Estimated by a model fitted to DFT

Pnma PdGe(101) on F-43m BeS(111)A; ML-r2SCAN+rVV10 (remark: this method failed a lab check: work of separation); separation work: 0.9 J/m^2
Cmcm ZrGe2(010) on Pm-3m MgPd(111); ML-r2SCAN+rVV10; separation work: 2.8 J/m^2
R-3 BaSnF6(10-10) on Pnma NaMgF3(101); ML-r2SCAN+rVV10; separation work: 0.6 J/m^2
cubic GaN(111)A with a SrHg(111) overlayer; ML-r2SCAN+rVV10 (remark: this method failed a lab check: work of separation); separation work: 1.9 J/m^2
P-6m2 WC(10-10) on Pm-3m PrB6(111); ML-r2SCAN+rVV10; separation work: 3 J/m^2
tetragonal LaOF (101) covered by cubic Tl₂PtCl₆ (111); ML-r2SCAN+rVV10; separation work: 0.5 J/m^2
P4/nmm AgLaOS(001) on F-43m AlP(110); ML-r2SCAN+rVV10; separation work: 1.1 J/m^2
BiGaO$_{3}$(010) with a ZnO(10$\bar{1}$0) overlayer; ML-r2SCAN+rVV10; separation work: 0.7 J/m^2
CuGaSe$_{2}$(101) with a LuNiSb(110) overlayer; ML-r2SCAN+rVV10; separation work: 1.4 J/m^2
R32 Ni3S2(10-11) on R-3m RbNdS2(10-11); ML-r2SCAN+rVV10 (remark: this method failed a lab check: work of separation); separation work: 0.5 J/m^2
6H SiC(0001)A with a Ta$_{3}$AlC$_{2}$(0001) overlayer; ML-r2SCAN+rVV10 (remark: this method failed a lab check: work of separation); separation work: 5.2 J/m^2
HgIn(11$\bar{2}$0) with an YbHg(111) overlayer; ML-r2SCAN+rVV10; separation work: 1.8 J/m^2
I4/mcm Ta5Ge3(110) on Pm-3n V3Si(100); ML-r2SCAN+rVV10; separation work: 4.5 J/m^2
C2/m TaSb2(20-1) on I41/amd ZrSiO4(110); ML-r2SCAN+rVV10 (remark: this method failed a lab check: work of separation); separation work: 0.3 J/m^2
Cu(111)/NbN(001); ML-r2SCAN+rVV10 (remark: this method has passed no lab check, and failed one on pairs that react); ideal work of separation (W$_{sep}$): 2.1 J/m^2
Li$_{2}$Se(111) with a TbHg(110) overlayer; ML-r2SCAN+rVV10 (remark: this method failed a lab check: work of separation); separation work: 0.7 J/m^2